Pt17PdIn2 [Im-3, no. 204] by ML-r2SCAN meta-GGA -> bare plasma frequency ωpl 4.50 eV
YFeSr2S4 [P2/m, no. 10] by ML-r2SCAN+rVV10 -> bare plasma frequency ωpl 1.17 eV
Sn3Mg2Cu4 [C2/m] by ML-r2SCAN meta-GGA -> bare plasma frequency ωpl 5.91 eV
SrZn4 [Cmcm] by ML-r2SCAN meta-GGA -> bare plasma frequency ωpl 5.03 eV
Ti2UGe2 [I4/mmm, no. 139] by ML-r2SCAN meta-GGA -> bare plasma frequency ωpl 2.28 eV
Ga6Ag2Hf [Immm, no. 71] by ML-r2SCAN meta-GGA -> bare plasma frequency ωpl 4.49 eV
Sn2CuNi9 [P-62m, no. 189] by ML-r2SCAN meta-GGA -> bare plasma frequency ωpl 3.44 eV
AlPdZr2 [Pmm2, no. 25] by ML-r2SCAN meta-GGA -> bare plasma frequency ωpl 3.54 eV
La2SbS5 [Pbam, no. 55] by ML-r2SCAN+rVV10 -> bare plasma frequency ωpl 1.85 eV
Ni3Cu2Co2Mn [Pnma, no. 62] by ML-r2SCAN meta-GGA -> bare plasma frequency ωpl 5.36 eV
Hf2TiCu [P-6m2] by ML-r2SCAN meta-GGA -> bare plasma frequency ωpl 2.89 eV
TcNbRbN3 [P31m, no. 157] by ML-r2SCAN meta-GGA -> bare plasma frequency ωpl 2.39 eV